ML-DFT-r2SCAN predicts that CsLu4AsRu2O12 in #57 has a stiffness matrix element C13 of 41 GPa. ML-DFT-r2SCAN gives RbNdNb2Ru4O17 in #40 a stiffness matrix element C13 of 85 GPa. ML-DFT-r2SCAN gives Zn5Y2S8 in #2 a stiffness matrix element C13 of 39 GPa. ML-DFT-r2SCAN predicts that La6TaAl6Ag in P-62m has a stiffness matrix element C13 of 43 GPa. ML-DFT-r2SCAN gives NdGaSe2 in #14 a stiffness matrix element C13 of 37 GPa. ML-DFT-r2SCAN gives Sr2InSn in #38 a stiffness matrix element C13 of 16 GPa. ML-r2SCAN+U gives BiAgCrO6 in P42nm a stiffness matrix element C13 of 111 GPa. ML-DFT-r2SCAN predicts that NbPd5 in Cmmm has a stiffness matrix element C13 of 158 GPa.